A fitted model's guesses for known or invented materials (not first-principles results).

We ran ML-r²SCAN+rVV10 with HSE06 band edges on R3m ZrCl2(0001) on Fm-3m CaSe(100) and found that its ΔEv (film relative to the substrate) is 0.69 eV.
We ran ML-r²SCAN+rVV10 with HSE06 band edges on tetragonal TeO2(101)/cubic Ge(110) and found that its ΔEv (film relative to the substrate) is -2.80 eV.
We ran ML-r²SCAN+rVV10 with HSE06 band edges on Cm InGa3N4(010) [wurtzite (11-20)] on Pnma Sb2S3(100) and found that its ΔEv (film relative to the substrate) is -0.55 eV.
We ran ML-r²SCAN+rVV10 with HSE06 band edges on orthorhombic PbBr2(100)/rhombohedral InSe(0001) and found that its ΔEv (film relative to the substrate) is -1.94 eV.
When P63/mmc MoS2(0001) on Pm-3m BaSnO3(110), fit 3 is calculated with ML-r²SCAN+rVV10 with HSE06 band edges, the ΔEv (film relative to the substrate) is 2.01 eV.
When cubic YN(100)/orthorhombic Y3GaO6(110) is calculated with ML-r²SCAN+rVV10 with HSE06 band edges, the ΔEv (film relative to the substrate) is 2.60 eV.
When cubic LiI(100)/cubic Li2Se(111), fit 4 is calculated with ML-r²SCAN+rVV10 with HSE06 band edges, the ΔEv (film relative to the substrate) is -0.84 eV.
We ran ML-r²SCAN+rVV10 with HSE06 band edges on cubic GeTe(110)/tetragonal XeF2(101) and found that its ΔEv (film relative to the substrate) is 2.83 eV.
We ran ML-r²SCAN+rVV10 with HSE06 band edges on cubic Li3NbO4(110)/cubic Si(100) and found that its ΔEv (film relative to the substrate) is -4.00 eV.
We ran ML-r²SCAN+rVV10 with HSE06 band edges on tetragonal Sr3SiO5(101)/tetragonal SnO2(100) and found that its ΔEv (film relative to the substrate) is 1.23 eV.
When Fd-3m Si(111) on Pm-3m CsPbF3(110) is calculated with ML-r²SCAN+rVV10 with HSE06 band edges, the ΔEv (film relative to the substrate) is 0.68 eV.
We ran ML-r²SCAN+rVV10 with HSE06 band edges on orthorhombic CuSbS2(001)/monoclinic Ga2O3(100) and found that its ΔEv (film relative to the substrate) is 2.43 eV.
We ran ML-r²SCAN+rVV10 with HSE06 band edges on rhombohedral Ba2PCl(0001)/monoclinic Nb2O5(111) and found that its ΔEv (film relative to the substrate) is 3.56 eV.
When monoclinic Bi2Se3O10(110)/rhombohedral InF3(11-20), fit 2 is calculated with ML-r²SCAN+rVV10 with HSE06 band edges, the ΔEv (film relative to the substrate) is 2.69 eV.
We ran ML-r²SCAN+rVV10 with HSE06 band edges on cubic LiF(100)/cubic LiI(100), fit 2 and found that its ΔEv (film relative to the substrate) is -4.42 eV.
We ran ML-r²SCAN+rVV10 with HSE06 band edges on tetragonal AlInAs2(100) [zincblende (110)]/cubic Mg2GeO4(111) and found that its ΔEv (film relative to the substrate) is 3.21 eV.
We ran ML-r²SCAN+rVV10 with HSE06 band edges on hexagonal BaAgSb(10-10)/orthorhombic Sr2SnS4(100) and found that its ΔEv (film relative to the substrate) is 2.87 eV.
We ran ML-r²SCAN+rVV10 with HSE06 band edges on Pm-3m BaZrO3(100) on Pna21 BeSiN2(010) and found that its ΔEv (film relative to the substrate) is -0.74 eV.
When orthorhombic Ag3AsS4(110)/cubic Li2S(111) is calculated with ML-r²SCAN+rVV10 with HSE06 band edges, the ΔEv (film relative to the substrate) is 0.19 eV.
When orthorhombic CaZrO3(010)/rhombohedral RbNdO2(10-14) is calculated with ML-r²SCAN+rVV10 with HSE06 band edges (remark: 4f levels left out), the ΔEv (film relative to the substrate) is -0.02 eV.
When Ibam Ba2ZnSb2(011) on Fd-3m Si(100) is calculated with ML-r²SCAN+rVV10 with HSE06 band edges, the ΔEv (film relative to the substrate) is 0.36 eV.
When cubic CeO2(110)/cubic BN(100) is calculated with ML-r²SCAN+rVV10 with HSE06 band edges, the ΔEv (film relative to the substrate) is -1.77 eV.
When orthorhombic AlGaN2(010) [wurtzite (10-10)]/cubic BaSnO3(100) is calculated with ML-r²SCAN+rVV10 with HSE06 band edges, the ΔEv (film relative to the substrate) is 1.09 eV.
When rhombohedral LaCuO2(01-12)/cubic Si(100), fit 2 is calculated with ML-r²SCAN+rVV10 with HSE06 band edges, the ΔEv (film relative to the substrate) is -1.98 eV.
When tetragonal LaCuOSe(102)/rhombohedral CuAlO2(01-12) is calculated with ML-r²SCAN+rVV10 with HSE06 band edges, the ΔEv (film relative to the substrate) is 1.04 eV.
We ran ML-r²SCAN+rVV10 with HSE06 band edges on rhombohedral RbSmS2(0001)/trigonal Nd2O2S(0001) (remark: 4f levels left out) and found that its ΔEv (film relative to the substrate) is 3.12 eV.
We ran ML-r²SCAN+rVV10 with HSE06 band edges on cubic RbBr(110)/cubic ZrO2(111) and found that its ΔEv (film relative to the substrate) is 0.47 eV.
We ran ML-r²SCAN+rVV10 with HSE06 band edges on P3121 AlAsO4(0001) on P-4m2 AlInP2(112) [zincblende (110)] and found that its ΔEv (film relative to the substrate) is -3.59 eV.
We ran ML-r²SCAN+rVV10 with HSE06 band edges on rhombohedral B6O(0001)/monoclinic Bi2Se3O10(110), fit 2 and found that its ΔEv (film relative to the substrate) is 1.02 eV.
We ran ML-r²SCAN+rVV10 with HSE06 band edges on rhombohedral YOF(0001)/Te2S5(001) (P2_1) and found that its ΔEv (film relative to the substrate) is -1.37 eV.
We ran ML-r²SCAN+rVV10 with HSE06 band edges on R3m GeTe(11-20) on Fdd2 Ba3P4(100) and found that its ΔEv (film relative to the substrate) is 0.53 eV.
We ran ML-r²SCAN+rVV10 with HSE06 band edges on Fm-3m BaS(100) on C2/m HgCdO2(11-1) and found that its ΔEv (film relative to the substrate) is 0.66 eV.